Values estimated by a neural network for known or invented materials (not first-principles results).

According to ML-r2SCAN meta-GGA, Sc2ZrCo3 (P-3m1) has a shear modulus of 72 GPa. According to ML-r2SCAN meta-GGA, Ca5ZnP2 (I4/mcm) has a shear modulus of 26 GPa. At the ML-r2SCAN meta-GGA level, C28H30N4O14S2 (P-1) shows a shear modulus of 7 GPa. According to ML-r2SCAN meta-GGA, ZnIn2Se3 (R3m) has a shear modulus of 14 GPa. According to ML-r2SCAN meta-GGA, La2Pd5Ge2 (P4/mmm) has a shear modulus of 37 GPa. According to ML-r2SCAN meta-GGA, Ba2Ni2I (R-3m) has a shear modulus of 11 GPa. At the ML-r2SCAN meta-GGA level, Mn6N (C2/m) shows a shear modulus of 68 GPa. At the ML-r2SCAN meta-GGA level, AuPdAl2O4 (R-3m) shows a shear modulus of 86 GPa. According to ML-r2SCAN+rVV10, ScCo4P2 (P42/mnm) has a shear modulus of 97 GPa. According to ML-r2SCAN+rVV10, K6Rb2In2Po7 (Pnna) has a shear modulus of 7 GPa. According to ML-r2SCAN meta-GGA, CuNiRh (Imm2) has a shear modulus of 83 GPa. According to ML-r2SCAN meta-GGA, Zr8TiAg4W3 (P-1) has a shear modulus of 39 GPa. At the ML-r2SCAN meta-GGA level, FeAg3 (Imma) shows a shear modulus of 34 GPa. According to ML-r2SCAN+rVV10, C11H10Cl2PtICo2S2 (P-1) has a shear modulus of 7 GPa. According to ML-r2SCAN+rVV10, Y8Ir3PtTe4 (R-3m) has a shear modulus of 36 GPa. At the ML-r2SCAN meta-GGA level, Ba8Mg2Au (C2) shows a shear modulus of 6 GPa. At the ML-r2SCAN+U level, MnGeBO5 (Cmme) shows a shear modulus of 107 GPa. According to ML-r2SCAN meta-GGA, ScTi4V2In4Pd28 (P4/mmm) has a shear modulus of 76 GPa. At the ML-r2SCAN meta-GGA level, RbSn2Sb2 (P21/m) shows a shear modulus of 11 GPa. At the ML-r2SCAN+rVV10 level, CuFe3ON3 (P-1) shows a shear modulus of 46 GPa. At the ML-r2SCAN meta-GGA level, MgIn2Ga (P1) shows a shear modulus of 11 GPa. According to ML-r2SCAN meta-GGA, PrPaNi2In (Cmmm) has a shear modulus of 37 GPa. According to ML-r2SCAN meta-GGA, Pt15AgB16 (P3m1) has a shear modulus of 59 GPa. At the ML-r2SCAN meta-GGA level, Hg3Ga2As2Te2S (Cm) shows a shear modulus of 22 GPa.